Neural-network predictions for known or invented materials

a-LaSiBiOx (La:Si:Bi = 58:28:14); ML-r²SCAN+rVV10 (remark: a learned potential made the glass); formation energy: -3.26 eV/atom
amorphous silicon phosphorus lead oxide (P/(Si+P+Pb) = 0.06, Pb/(Si+P+Pb) = 0.05); ML-r²SCAN with HSE06's shift (remark: a learned potential made the glass; this method failed a lab check); predicted Tauc gap: 6.27 eV
C14H19NO2 (space group P21), (010) surface; ML-r²SCAN; surface energy: 0.06 J/m2
ScIr2/Ga2AsSb (001); ML-r²SCAN with HSE06 band edges (remark: this method failed a lab check); electron barrier: -0.03 eV
KLiCdS2 (space group P3m1), (0001) surface, from the bulk band edges; ML-r²SCAN+rVV10; ionization energy: 3.32 eV
In0.3125Ga0.6875As0.5625Sb0.4375/In0.625Al0.375As0.75Sb0.25 on InP(001); ML-HSE06 + SOC (remark: this method failed a lab check); electron barrier from the first layer into the second: 0.11 eV
chromium diphosphide/silicon (111), with Se segregation; ML-r²SCAN with HSE06 band edges (remark: this method failed a lab check); electron barrier: 0.40 eV
scandium trialuminide (111) on top of yttrium orthovanadate (100); ML-r²SCAN+rVV10 (remark: this method failed a lab check); work of separation: 0.97 J/m²
orthorhombic MgAl2CoNiRhO8 (space group Pmm2); ML-r²SCAN+U and HSE06; static permittivity: 9.1
orthorhombic NaV8O14 (space group Pmc21); ML-r²SCAN; energy of formation: -2.58 eV/atom
a-TaLaAlSiOx (Ta:La:Al:Si = 30:29:26:15); an ML model of a learned potential; density: 5.62 g/cm³
cubic Sr3SnS4 (100) surface (space group I-43m); ML-r²SCAN; surface energy: 0.38 J/m2